Estimates from a network trained on simulations for real and hypothetical materials (not simulated directly).

| Compound | Space group | Case | Theory | Remark | Result |
|---|---|---|---|---|---|
| double-layer Nb2GeTe4 | - | - | ML-r2SCAN+rVV10 | this method failed a lab check | work of adhesion 0.328 J m⁻² |
| CrCu3Si2Ni2As2 | P-3m1, trigonal | - | ML-r2SCAN+rVV10 | - | free-carrier plasma frequency 4.11 eV |
| K0.5Na0.5TaO3/AgTaO3 on LaAl0.75In0.25O3(001) | - | - | an ML model of a dielectric-dependent hybrid + SOC | this method failed a lab check | VBO (K0.5Na0.5TaO3 − AgTaO3) -0.95 eV |
| P-6m2 NbN(10-10) on Fm-3m Ir2P(100), fit 2 | - | - | ML-r2SCAN+rVV10 | this method failed a lab check | interfacial work of separation 3.76 J m⁻² |
| SbTe2Ru6S9 | P-1, triclinic | (-111)-oriented surface | ML-r2SCAN | - | workfunction 4.94 eV |
| Pt3Sn(111) contact to 1L-ZrNCl | - | - | ML-r2SCAN+rVV10 with HSE06 band edges | this method failed a lab check | ΦBn 0.40 eV |
| Cd3GaSbS3 | P3m1, trigonal | (11-20)-oriented surface | ML-r2SCAN+rVV10 | - | ionization potential 5.37 eV |
| RuNb7O9 (ruthenium niobium oxide) | P4/mmm, tetragonal | - | ML-PBEsol | - | bulk elastic modulus 265 GPa |
| silver metasilicate (001) deposited on AgYSe2(100) (P-42_1m) | - | - | ML-r2SCAN+rVV10 | this method failed a lab check | interfacial work of separation 1.56 J m⁻² |
| cubic carbon(100) deposited on gallium arsenide (110) | - | - | ML-r2SCAN+rVV10 | this method failed a lab check | interfacial work of separation 2.86 J m⁻² |
| amorphous Al49Si32Sr19 oxide | - | - | ML-r2SCAN+rVV10 | a learned potential made the glass | formation energy E_f -3.19 eV per atom |
| VMoIr | P-6 | - | ML-r2SCAN | - | free-carrier plasma frequency 4.25 eV |
| Ho3Pt20P6 | Fm-3m | - | ML-r2SCAN | - | bulk elastic modulus 207 GPa |
| CaMgMn3H8Ir2 | P-4m2, tetragonal | - | ML-PBEsol | - | resistivity ρ at 300 K 57 μΩ-cm |
| SrHCl3 | P21/c | - | ML-HSE06 | - | predicted band gap 6.93 eV |
| NbFeCo2 intermetallic | Pnma, orthorhombic | - | ML-PBEsol | - | E_f -0.18 eV per atom |
| bismuth in copper at 450 K | - | - | ML-r2SCAN | - | grain boundary segregation free energy -1.05 eV |
| KRbYF5 (potassium rubidium yttrium fluoride) | C2/c, monoclinic | - | ML-r2SCAN | - | average electron effective mass 0.60 m0 |
| TaMoN on top of 3C-SiC(001) | - | - | ML-r2SCAN with HSE06 band edges | this method failed a lab check | ΦBn 0.46 eV |
| 1L-WSe2–a-Al0.5Zr0.5O1.27N0.32 interface | - | - | ML-r2SCAN with hybrid band edges | a learned potential made the glass; this method failed a lab check | conduction-edge offset (Al0.5Zr0.5O1.27N0.32 relative to WSe2) 1.09 eV |
| CaMgNp2Tl6Cl18 | P2/m | - | ML-r2SCAN+rVV10 | - | effective hole mass 13.1 m0 |
| Fe2S2Ni2GaC | P-4m2 | - | ML-r2SCAN | - | free-carrier plasma frequency 1.97 eV |
| Ba24MnZr5O36 (barium manganese zirconium oxide) | P-3, trigonal | (0001)-oriented surface | ML-r2SCAN+U | - | ionization potential 3.13 eV |
| a-Si0.7La0.24Y0.06Ox | - | - | an ML model of a learned potential | - | specific mass 3.44 g cm⁻³ |
| CaMnGaNiAg9 | Immm | (105) surface | ML-r2SCAN | - | workfunction 4.04 eV |
| silver(111) contact to 1L-SnSe | - | - | ML-r2SCAN+rVV10 | - | work per unit area to rigidly separate the interface 0.88 J m⁻² |
| La2Fe2Al intermetallic | P4/mbm, tetragonal | (221)-oriented surface | ML-r2SCAN | - | workfunction 2.96 eV |
| KLi6ZrTl4H14I10 | P-1, triclinic | - | ML-r2SCAN+rVV10 | - | average electron effective mass 3.8 m0 |
| RbZr3Te6 (rubidium zirconium telluride) | P-3m1, trigonal | - | ML-optB86b-vdW | - | predicted band gap 0.00 eV |
| β-AlIn0.5Ga0.5O3/β-Al0.5In0.5GaO3 on β-Al0.75In0.5Ga0.75O3(001) | - | - | an ML model of a dielectric-dependent hybrid + SOC | this method failed a lab check | CBO (β-Al0.5In0.5GaO3 − β-AlIn0.5Ga0.5O3) -0.14 eV |
| Pd2B(010) contact on cubic germanium telluride (110) | - | - | ML-r2SCAN+rVV10 with HSE06 band edges | this method failed a lab check | ΦBn 0.38 eV |
| film of zinc(0001) on iridium oxide (110) | - | - | ML-r2SCAN+rVV10 | this method failed a lab check | interfacial work of separation 2.14 J m⁻² |